Estimated by a model fitted to DFT

HfB₂ (10-11) (P6/mmm)/Si (110) (Fd-3m) interface
functional: ML-estimated r²SCAN+rVV10
remark: this method failed a lab check: work of separation
work of separation: 2.8 J/m²

Fm-3m SrSe(100) on I41/amd GdVO4(110)
functional: ML-estimated r²SCAN+rVV10
work of separation: 0.6 J/m²

HfGe₂ (021) (Cmcm)/Sn (110) (I4₁/amd) interface
functional: ML-estimated r²SCAN+rVV10
work of separation: 1.3 J/m²

FePt (101) (P4/mmm)/Sr₂Si (100) (Pnma) interface
functional: ML-estimated r²SCAN+rVV10
remark: this method failed a lab check: work of separation
work of separation: 1.3 J/m²

BaO (100) (Fm-3m)/Ba₂SnO₄ (001) (I4/mmm) interface
functional: ML-estimated r²SCAN+rVV10
work of separation: 0.5 J/m²

P63mc CdS(0001)A on R-3 ZnGeO3(0001)
functional: ML-estimated r²SCAN+rVV10
work of separation: 0.6 J/m²

P63/mmc Ru(10-10) on P-421c Pd4Se(001)
functional: ML-estimated r²SCAN+rVV10
work of separation: 4.1 J/m²

AlPO₄ (0001) (P3₁21)/LiNbO₂ (0001) (P6₃/mmc) interface
functional: ML-estimated r²SCAN+rVV10
work of separation: 2.1 J/m²

P63/mmc C(0001) on P63/mmc Zr3Al3C5(0001)
functional: ML-estimated r²SCAN+rVV10
work of separation: 1 J/m²

Ta₂B (001) (I4/mcm)/SrS (100) (Fm-3m) interface
functional: ML-estimated r²SCAN+rVV10
remark: this method failed a lab check: work of separation
work of separation: 1.2 J/m²

PtTe₂ (0001) (P-3m1)/TmTl (110) (Pm-3m) interface
functional: ML-estimated r²SCAN+rVV10
work of separation: 1.4 J/m²

Ag (111) (Fm-3m)/YB₆ (111) (Pm-3m) interface
functional: ML-estimated r²SCAN+rVV10
work of separation: 1.6 J/m²

YGe₃ (021) (Cmcm)/CaSnF₆ (11-20) (R-3) interface
functional: ML-estimated r²SCAN+rVV10
remark: this method failed a lab check: work of separation
work of separation: 0.7 J/m²

P63/mmc Ti(0001) on P63/mmc Be(0001)
functional: ML-estimated r²SCAN+rVV10
work of separation: 4.1 J/m²

ZrTe (10-11) (P-6m2)/K₂SO₄ (100) (Pnma) interface
functional: ML-estimated r²SCAN+rVV10
remark: this method failed a lab check: work of separation
work of separation: 0.8 J/m²

V₃Sn (110) (Pm-3n)/GeO₂ (10-11) (P3₁21) interface
functional: ML-estimated r²SCAN+rVV10
remark: this method failed a lab check: work of separation
work of separation: 3.8 J/m²

P63/mmc Ti2AlC(0001) on P63/mmc PtSn(10-10)
functional: ML-estimated r²SCAN+rVV10
work of separation: 3.3 J/m²

Os (10-10) (P6₃/mmc)/Nb₃Se₄ (11-20) (P6₃/m) interface
functional: ML-estimated r²SCAN+rVV10
work of separation: 2.2 J/m²

Ti (0001)/Si-terminated Mo₃Si (110) interface
functional: ML-estimated r²SCAN+rVV10
remark: this method has passed no lab check, and failed one on pairs that react
work of separation: 4.7 J/m²

V₃B₄ (001) (Immm)/MoC (10-10) (P-6m2) interface
functional: ML-estimated r²SCAN+rVV10
work of separation: 7.1 J/m²

DyH₂ (111) (Fm-3m)/MnIr (110) (P4/mmm) interface
functional: ML-estimated r²SCAN+rVV10
work of separation: 2.8 J/m²

P4/nmm ZrS(001) on P63/mmc CuScO2(11-22)
functional: ML-estimated r²SCAN+rVV10
remark: this method failed a lab check: work of separation
work of separation: 1 J/m²

ScTaO₄ (010) (P2/c)/BeS (100) (F-43m) interface
functional: ML-estimated r²SCAN+rVV10
work of separation: 2 J/m²

Ti₂AlN (0001) (P6₃/mmc)/YNiSb (110) (F-43m) interface
functional: ML-estimated r²SCAN+rVV10
remark: this method failed a lab check: work of separation
work of separation: 3.3 J/m²

YSi₂ (10-11) (P6/mmm)/MgS (100) (Fm-3m) interface
functional: ML-estimated r²SCAN+rVV10
remark: this method failed a lab check: work of separation
work of separation: 0.4 J/m²

P-6m2 WC(10-10) on P42/mnm TiO2(100)
functional: ML-estimated r²SCAN+rVV10
remark: this method failed a lab check: work of separation
work of separation: 0.8 J/m²

P-62m Pt2Ge(11-21) on P42/mnm SnO2(101)
functional: ML-estimated r²SCAN+rVV10
remark: this method failed a lab check: work of separation
work of separation: 1.8 J/m²

Pm-3m Pd3Sn(110) on R-3m LiRhO2(10-14)
functional: ML-estimated r²SCAN+rVV10
remark: this method failed a lab check: work of separation
work of separation: 1.9 J/m²

Re (10-10) (P6₃/mmc)/NaInSe₂ (10-14) (R-3m) interface
functional: ML-estimated r²SCAN+rVV10
remark: this method failed a lab check: work of separation
work of separation: 1.9 J/m²

LiGa (111) (Fd-3m)/Bi₂GeTe₄ (0001) (R-3m) interface
functional: ML-estimated r²SCAN+rVV10
remark: this method failed a lab check: work of separation
work of separation: 0.7 J/m²

Ti₂AlN (0001) (P6₃/mmc)/SiO₂ (10-10) (P3₂21) interface
functional: ML-estimated r²SCAN+rVV10
remark: this method failed a lab check: work of separation
work of separation: 3.9 J/m²

TbNiSb (110) (F-43m)/BN (0001) (P6₃/mmc) interface
functional: ML-estimated r²SCAN+rVV10
work of separation: 0.4 J/m²